Machine-learning estimates, not calculations

ML-HSE06 gives a nearest-neighbor pair of a Cu_Ga substitution and substitutional Be on the Ga sublattice in β-Ga2O3 (remark: shallow levels aren't counted) a transition level above valence band (-2/-3) of 3.3 eV.
ML-HSE06 gives a vacancy of Zn next to interstitial O in B4 ZnO (remark: shallow levels aren't counted) a +2/+1 ionization level above the VBM of 0.11 eV.
ML-estimated HSE06 gives a Cd vacancy paired with interstitial Co in zinc-blende CdTe in F-43m (remark: shallow levels aren't counted) a position of the +2/+1 level above the VBM of 0.05 eV.
ML-estimated HSE06 gives Sr on Ti's site next to interstitial Fe in anatase TiO2 (remark: shallow levels aren't counted) a transition level above valence band (+3/+1) of 1.06 eV.
ML-HSE06 gives a complex of substitutional C on the Zr sublattice and P at an O site in monoclinic ZrO2 in P21/c (remark: shallow levels aren't counted) a ε(+3/-1) above the valence band maximum of 2.88 eV.
surrogate HSE06 predicts that the Ca_Hf-P_O pair in polar orthorhombic HfO2 in Pca21 (remark: shallow levels aren't counted) has a transition level above valence band (+3/+1) of 2.45 eV.
ML-HSE06 predicts that the nearest-neighbour configuration of one Sr atom in place of a host Ca atom and substitutional Be on the Ca site in CaF2 in Fm-3m (remark: shallow levels aren't counted) has a position of the 0/-1 level above the VBM of 8.73 eV.
ML-estimated HSE06 gives a single H interstitial as a nearest neighbour of a single Te atom replacing Si in 4H-SiC (remark: shallow levels aren't counted) a location of ε(+3/+1) above the valence band edge of 0.6 eV.
ML-predicted HSE06 gives a complex of an Y_Al substitution and a nitrogen interstitial in theta-Al2O3 (remark: shallow levels aren't counted) a ε(0/-1) − E_V of 2.94 eV.
ML-estimated HSE06 predicts that Zr on Ga's site next to a vacancy of As in zinc-blende GaAs in F-43m (remark: shallow levels aren't counted) has a 0/-1 charge-state transition energy above the VBM of 1.08 eV.
estimated HSE06 predicts that the 1NN complex of a single B atom replacing In with Cu substituting for In in zinc-blende InP (remark: shallow levels aren't counted) has a position of the 0/-1 level above the VBM of 0.27 eV.
ML-HSE06 predicts that a nearest-neighbor pair of a F interstitial and a vacancy on the O site in bixbyite In2O3 in Ia-3 (remark: shallow levels aren't counted) has a ε(+2/+1) above the valence band maximum of 0.15 eV.
ML-estimated HSE06 predicts that the Si_Y substitutional defect and the Fe interstitial on neighbouring sites in C-type Y2O3 (remark: shallow levels aren't counted) has a E(+1/-1) − E_VBM of 4.51 eV.
ML-estimated HSE06 predicts that I occupying one O site paired with the C_Hf substitutional defect at nearest-neighbour distance in HfZrO4 in Pc (an ordered alloy) (remark: shallow levels aren't counted) has a E(+3/+1) − E_VBM of 1.35 eV.
estimated HSE06 predicts that a gallium atom at an interstitial site next to interstitial lithium in wurtzite GaN in P63mc (remark: shallow levels aren't counted) has a E(+4/+2) − E_VBM of 1.54 eV.
ML-estimated HSE06 predicts that Te occupying one O site as a nearest neighbour of one K atom in an interstitial position in α-quartz SiO2 (remark: shallow levels aren't counted) has a position of the +2/+1 level above the VBM of 0.97 eV.
ML-estimated HSE06 gives As on Zr's site next to Ca on Si's site in ZrSiO4 in I41/amd (remark: shallow levels aren't counted) a transition level above valence band (+2/+1) of 0.56 eV.
ML-estimated HSE06 gives Cu in place of one Sn atom paired with Y in place of one Sn atom in tetragonal rutile SnO2 (remark: shallow levels aren't counted) a (-2/-3) level measured from the valence band maximum of 2.17 eV.
ML-estimated HSE06 gives a complex of substitutional C on the N sublattice and Lu in place of one Al atom in wurtzite AlN in P63mc (remark: shallow levels aren't counted) a 0/-1 level relative to the VBM of 2.3 eV.
estimated HSE06 gives substitutional La on the Si sublattice paired with a Fe interstitial in diamond cubic Si in Fd-3m (remark: shallow levels aren't counted) a position of the +2/+1 level above the VBM of 0.14 eV.
estimated HSE06 predicts that S on O's site next to Si on O's site in cubic Sc2O3 in Ia-3 (remark: shallow levels aren't counted) has a transition level above valence band (+1/0) of 3.16 eV.
estimated HSE06 predicts that magnesium in place of one molybdenum atom beside silver substituting for molybdenum in 2H-MoS2 (remark: shallow levels aren't counted) has a transition level above valence band (-1/-2) of 0.8 eV.
estimated HSE06 gives a complex of carbon at an oxygen site and lithium at an aluminum site in rhombohedral LaAlO3 in R-3c (remark: shallow levels aren't counted) a (-2/-3) level measured from the valence band maximum of 3.67 eV.
ML-estimated HSE06 gives the Se_N-W_Si pair in orthorhombic Si2N2O (remark: shallow levels aren't counted) a (-1/-2) level measured from the valence band maximum of 6.23 eV.